ML estimates (not first-principles results):

monoclinic CsSm2Ag3Se5 in P21/m, monoclinic
functional: ML-r2SCAN+rVV10
highest phonon frequency: 207 cm-1